- Ca$_6$Sc$_3$Zn$_3$Ir$_2$Rh [P-1]: ML-r2SCAN formation energy per atom -0.44 eV/atom
- FeSbO$_3$ [P2$_1$/c]: ML-r2SCAN+U formation energy per atom -1.52 eV/atom